Estimated by a model fitted to DFT

Task: estimate the ML-predicted HSE06 result for one As atom in an interstitial position immediately neighbouring Sn occupying one Ga site in zinc-blende GaAs (F-43m).
Answer: binding energy (attraction positive) for Sn_Ga(+1) + As_i(0) → Sn_Ga–As_i(+1) 0.04 eV